{"compound": "Zr3InC", "space_group": "Cmcm", "method": "ML-DFT (r2SCAN)", "phonon-limited resistivity at 300 K [μΩ cm]": 36.2}
{"compound": "W(110) on RuO2(100) (rutile structure)", "method": "ML-r2SCAN+rVV10", "remark": "this method failed a lab check", "work of separation [J/m²]": 4.52}
{"compound": "zinc telluride (ZnTe)", "system": "(100)-oriented surface, from the bulk band edges", "method": "ML-r2SCAN+rVV10", "ionization energy [eV]": 5.18}
{"compound": "Ta4C2SbP", "space_group": "P-6m2, No. 187", "system": "P vacancy hopping, path: the easiest", "method": "ML-r2SCAN on a learned potential's paths", "migration barrier [eV]": 2.48}
{"compound": "interface between a-Si0.5Y0.5O1.5N0.17 and InP", "method": "ML-r2SCAN with hybrid band edges", "remark": "a learned potential made the glass; this method failed a lab check", "electron barrier [eV]": 3.18}
{"compound": "Si1−xSnx (x = 0.03125)/Si1−xGax (x = 0.6875) heterojunction on a (001) Ge substrate", "method": "ML-HSE06 + SOC", "remark": "this method failed a lab check", "hole barrier from the first layer into the second [eV]": -0.25}
{"compound": "Pd2CrTe6", "space_group": "C2/m", "method": "ML-DFT (r2SCAN)", "energy of formation [eV/atom]": -0.30}
{"compound": "Ag2NiFe9Al", "space_group": "R-3m, No. 166", "system": "neutral V(Fe), Fe-rich chemical potentials", "method": "ML-DFT (r2SCAN)", "defect formation energy [eV]": 1.26}